# Values estimated by a neural network for materials that may not exist

Compound & Symmetry & Method & Shear modulus [GPa] \\
\hline
Ba7Ti5Al4Ga9Si3 & Fmm2 & ML-r2SCAN & 33.2 \\